Task: estimate the ML-DFT (r2SCAN) result for Ca2CuSn (#11).
Answer: interband ε2 (1.5 eV) 21.4